Properties predicted by machine learning

- Bi(SO4)F [#62]: ML-r2SCAN meta-GGA electron effective mass m_e* along the c direction 1.49 m₀
- SrFeO(BO3) [#62]: ML-r2SCAN+U electron effective mass m_e* along the c direction 22.4 m₀
- Be5Te4S [#119]: ML-r2SCAN meta-GGA electron effective mass m_e* along the c direction 0.69 m₀
- FrCuAlF6 [Imma]: ML-r2SCAN meta-GGA electron effective mass m_e* along the c direction 19.3 m₀
- La4Si4O13 [#2]: ML-r2SCAN meta-GGA electron effective mass m_e* along the c direction 8.5 m₀
- C15H21Br3 [#167]: ML-r2SCAN+rVV10 electron effective mass m_e* along the c direction 2.14 m₀
- Ba2YCu2FeO7 [#46]: ML-r2SCAN+U electron effective mass m_e* along the c direction 1.30 m₀
- InAsS3 [#162]: ML-r2SCAN+rVV10 electron effective mass m_e* along the c direction 0.84 m₀
- Hg3K2Se2 [#65]: ML-r2SCAN+rVV10 electron effective mass m_e* along the c direction 0.33 m₀
- KU3O9 [#65]: ML-r2SCAN+U electron effective mass m_e* along the c direction 13.3 m₀
- Rb2NaSr2LiBr8 [#2]: ML-r2SCAN+rVV10 electron effective mass m_e* along the c direction 0.39 m₀
- BeAlTiO4 [#62]: ML-r2SCAN+U+rVV10 electron effective mass m_e* along the c direction 7.0 m₀
- BV2SbO8 [#65]: ML-r2SCAN+U electron effective mass m_e* along the c direction 2.9 m₀
- BaNH (barium imide) [#62]: ML-r2SCAN meta-GGA electron effective mass m_e* along the c direction 1.08 m₀
- K2NaTlBr6 [P-3m1]: ML-r2SCAN+rVV10 electron effective mass m_e* along the c direction 0.84 m₀
- CdZnO2 [#33]: ML-r2SCAN meta-GGA electron effective mass m_e* along the c direction 0.120 m₀
- Cu3Mo2O8(OH)2 [#36]: ML-r2SCAN+U electron effective mass m_e* along the c direction 10.6 m₀
- K3Dy2AtO6 [#173]: ML-r2SCAN meta-GGA electron effective mass m_e* along the c direction 0.85 m₀
- AgRhGeO4 [#74]: ML-r2SCAN meta-GGA electron effective mass m_e* along the c direction 0.48 m₀
- As3O2F5 [#13]: ML-r2SCAN+rVV10 electron effective mass m_e* along the c direction 1.62 m₀
- Al12Si3Sb4Te2Se25 [#4]: ML-r2SCAN+rVV10 electron effective mass m_e* along the c direction 1.40 m₀
- Rb4NaSrLiCdCl10 [#2]: ML-r2SCAN+rVV10 electron effective mass m_e* along the c direction 0.55 m₀
- GeSnScBr6 [#149]: ML-r2SCAN+U+rVV10 electron effective mass m_e* along the c direction 4.0 m₀
- NaInCl4 (sodium tetrachloroindate) [#13]: ML-r2SCAN+rVV10 electron effective mass m_e* along the c direction 0.61 m₀
- C12H12Bi2O7 [#18]: ML-r2SCAN+rVV10 electron effective mass m_e* along the c direction 3.6 m₀
- SiOF2 [#52]: ML-r2SCAN+rVV10 electron effective mass m_e* along the c direction 0.64 m₀
- K3SnAs3Se11 [#54]: ML-r2SCAN+rVV10 electron effective mass m_e* along the c direction 0.65 m₀
- Li2PbHgF8 [#12]: ML-r2SCAN meta-GGA electron effective mass m_e* along the c direction 0.76 m₀
- LiCdPO4 [#15]: ML-r2SCAN meta-GGA electron effective mass m_e* along the c direction 0.47 m₀
- CaYAgS3 [Cmcm]: ML-r2SCAN meta-GGA electron effective mass m_e* along the c direction 1.38 m₀
- Cu2Ta4O11 [P63/mmc]: ML-r2SCAN+U electron effective mass m_e* along the c direction 0.90 m₀
- Sr10In8Te8Se7S7 [#2]: ML-r2SCAN+rVV10 electron effective mass m_e* along the c direction 0.30 m₀